ML estimates for possibly hypothetical materials

Formula; Symmetry; Functional; Debye temperature θD [K]
MgCr2Al20; Fd-3m; ML-r2SCAN meta-GGA; 567
SrSc2TiS6; C2/c; ML-r2SCAN meta-GGA; 326
SrNiPtAu; Pmmm; ML-r2SCAN meta-GGA; 235
CaB2S4; Cc; ML-r2SCAN meta-GGA; 369
CaAg4As2; R-3m; ML-r2SCAN meta-GGA; 192
Hg(ClO3)2; P2_1; ML-r2SCAN+rVV10; 202
Y2AgN; Cmcm; ML-r2SCAN meta-GGA; 329
Sb4TaIr3; I4/mmm; ML-r2SCAN meta-GGA; 262
Ba6ReSi6AgOs3; F-43m; ML-r2SCAN meta-GGA; 206
BaSrF4; I4_1/amd; ML-r2SCAN meta-GGA; 318
SrCa4Cu2N4; P4/ncc; ML-r2SCAN meta-GGA; 399
Sr2Cu4GaSi3; P-4m2; ML-r2SCAN meta-GGA; 383
SnBi3; Pmm2; ML-r2SCAN+rVV10; 130
Ti6ZnCr2GeIr2; P4/mmm; ML-r2SCAN meta-GGA; 411
BaCuAs2O7; P2_1/c; ML-r2SCAN meta-GGA; 333
InGa2S3; C2/m; ML-r2SCAN+rVV10; 232
Li2YSiN3; C2/m; ML-r2SCAN meta-GGA; 693
Fe4Pt3Ge; P21/m; ML-r2SCAN meta-GGA; 290
Bi2CuO6; P2_1/c; ML-r2SCAN meta-GGA; 332
C17H23Br2N3O2Mg; P1; ML-r2SCAN+rVV10; 268
La4Pd5Cu2; P2/m; ML-r2SCAN meta-GGA; 202
Al3ZnFe12Ir6; Pma2; ML-r2SCAN meta-GGA; 374
C17H16N2; P-1; ML-r2SCAN+rVV10; 311
V6Ga2Co2NiPd; Amm2; ML-r2SCAN meta-GGA; 452